La2Ni3Pt (space group P63/mmc) by ML-r2SCAN meta-GGA => lowest plasma frequency 2.3 eV
AlRuAu (space group P6̄2m) by ML-r2SCAN meta-GGA => lowest plasma frequency 2.8 eV
NiFeLa₂Si₂ (space group Pccm) by ML-r2SCAN meta-GGA => lowest plasma frequency 1.1 eV
Ag₈Cu₂InAl (space group Amm2) by ML-r2SCAN meta-GGA => lowest plasma frequency 6.5 eV
Sn₂Au₁₃ (space group P1̄) by ML-r2SCAN meta-GGA => lowest plasma frequency 5.6 eV
Ca2GaSn4 (space group P-3m1) by ML-r2SCAN meta-GGA => lowest plasma frequency 2.0 eV
LaSc₂Si₃Ir₁₆Os₃ (space group P4̄m2) by ML-r2SCAN meta-GGA => lowest plasma frequency 2.1 eV
PtCa₂ (space group P4₂/mnm) by ML-r2SCAN meta-GGA => lowest plasma frequency 2.3 eV
Zr15Al21Ga5Co7Ru6 (space group Amm2) by ML-r2SCAN meta-GGA => lowest plasma frequency 1.2 eV
Al₂InPt₃ (space group Pmmn) by ML-r2SCAN meta-GGA => lowest plasma frequency 4.4 eV
Ga₂Sc₅Cu₄ (space group C2/m) by ML-r2SCAN meta-GGA => lowest plasma frequency 1.8 eV
MgY₂Ge₂ (space group Pnma) by ML-r2SCAN meta-GGA => lowest plasma frequency 1.4 eV